At the ML-r2SCAN+rVV10 level, the monoclinic Pb3Te2Br2 (100) surface (space group C2/m, monoclinic) (from the bulk band edges) shows a VBM depth below vacuum of 5.29 eV. According to ML-r2SCAN with HSE06's shift, amorphous Zn52Ti39Hf9 oxynitride with 50% N (remark: a learned potential made the glass; this method failed a lab check) has an estimated optical band gap Eg from the Tauc plot of 2.95 eV. According to ML-r2SCAN, quasi-harmonic to first order, trigonal Yb8O (space group P-3m1, trigonal) has a mean linear thermal expansion coefficient at room temperature from r2SCAN of 15.5 ppm/°C. At the ML-r²SCAN level, a dilute O impurity in hexagonal elemental ruthenium (space group P6_3/mmc, hexagonal) shows a solution energy relative to the elemental solute of 1.23 eV. At the ML-r2SCAN with HSE06's shift level, melt-quenched amorphous Te20Ba20O60 (remark: a learned potential made the glass; this method failed a lab check) shows an estimated optical band gap Eg from the Tauc plot of 3.80 eV. According to ML-r2SCAN+rVV10, melt-quenched amorphous Ti24.3Hf5.7Ge3.3O66.7 (remark: a learned potential made the glass) has a Young's modulus (Y) of 122 GPa. At the ML-r²SCAN level, monoclinic GaAl2Sb3 (space group Cc, monoclinic) shows a B0 of 56 GPa. At the ML-r²SCAN level, orthorhombic strontium tetraborate (space group Pmn2_1, orthorhombic) (remark: without LO-TO splitting) shows an ω_max(Γ) of 1316 cm^-1. According to ML-r²SCAN, rhombohedral AgInF6 (space group R-3, rhombohedral) has a B0 of 28.2 GPa. According to ML-HSE, N on S's site in La3ZnAlS7 (space group P63) (remark: further charges may be stable) has a (−/0) level relative to the valence band maximum of 0.55 eV. At the ML-r²SCAN level, orthorhombic Bi2YTaO7 (space group Imma, orthorhombic) shows a shear elastic modulus of 78 GPa. At the ML-r2SCAN+rVV10 level, the VS2–1L α-In2Se3 (tetrahedral In down) interface shows an unrelaxed work of adhesion of 0.25 J m⁻². According to ML-r2SCAN+rVV10 with HSE06 band edges, Pm-3n Nb3Ge(100) on C2/m AlNbO4(110) (remark: this method failed a lab check) has a Schottky barrier Φn of 0.73 eV. At the ML-r²SCAN level, orthorhombic NbAlCdNiO7 (space group Imma, orthorhombic) shows a B0 of 199 GPa. At the ML-HSE level, trigonal AcNiNpO6 (space group P312, trigonal) shows an estimated bandgap energy of 2.47 eV. At the ML-r²SCAN level, a-SiO2/(Ag,In)Ox/a-HfO2 (Ag:In = 75:25 in the interlayer) (remark: a learned potential made the glass; this method failed a lab check; the HfO2 is largely crystalline) shows a Vt shift of -0.812 V. At the ML-r²SCAN level, the trigonal PdAuSn2 (0001) surface (space group P-3m1, trigonal) shows a vacuum work function of 4.38 eV. According to ML-HSE, Rb3Mn4VOF19 (space group P-1) has an estimated bandgap energy of 2.45 eV. According to ML-r2SCAN+rVV10 with HSE06 band edges, the IrTe2–1L HfSe2 interface (remark: this method failed a lab check) has a Schottky barrier Φn of 0.30 eV. At the ML-HSE06 + SOC level, In0.4375Al0.1875Ga0.375P/GaAs1−xPx (x = 0.375) (substrate: GaAs(001)) (remark: this method failed a lab check) shows a CBO (GaAs0.625P0.375 relative to In0.4375Al0.1875Ga0.375P) of -0.08 eV. According to an ML model of the study of a defect (r2SCAN, against HSE06's band edges), B on Si's site in KSi2P3 (space group C2/c) (remark: further charges may be stable) has a mid-gap defect formation energy in the most favourable chemical-potential limit of 1.28 eV. At the ML-r2SCAN+rVV10 with HSE06 band edges level, Ir(001) on AlPO4(10−12) (berlinite structure) shows a Schottky barrier Φn of 3.45 eV. According to ML-r2SCAN+rVV10, rhombohedral KBa6MgSc3Te3 (space group R3, rhombohedral) has a shear elastic modulus of 9.7 GPa. At the ML-r2SCAN+rVV10 level, the (001) surface of C6H34B20N2O2 (space group P-1) shows a surface energy of 0.09 J m⁻². According to ML-HSE, tetragonal SrGaIrGe2 (space group I-4m2, tetragonal) has an estimated bandgap energy of 0.00 eV. At the ML-HSE level, monoclinic Th4FeNi2Te7 (space group P2_1/m, monoclinic) shows an estimated bandgap energy of 0.03 eV. According to ML-RPBE, the trigonal CoNi5Ge3 (11-22) surface (space group P-31m, trigonal) has a DFT-RPBE adsorption energy E_ads of S of -1.37 eV. According to ML-r²SCAN, triclinic AgAu7Si8O28 (space group P1, triclinic) has a B0 of 54 GPa. According to ML-r²SCAN, melt-quenched amorphous Hf25Al5.5Ti3.8O65.8 (remark: a learned potential made the glass) has a DC dielectric constant of 18.4. According to ML-r²SCAN, the monoclinic Mg4BeZnSi6As12 (111) surface (space group P2_1, monoclinic) has a surface energy of 0.74 J m⁻². According to ML-r2SCAN+rVV10, the tetragonal Ca2UI5 (112) surface (space group I4/mcm, tetragonal) has a surface energy of 0.29 J m⁻². At the ML-r2SCAN+rVV10 level, melt-quenched amorphous Zn30Ba15.7Ga3.4O50.9 (remark: a learned potential made the glass) shows a formation energy of -2.05 eV/atom.